- SiTe2 in P-3m1, (02-21) surface: ML-r2SCAN+rVV10 surface energy 0.2 J/m2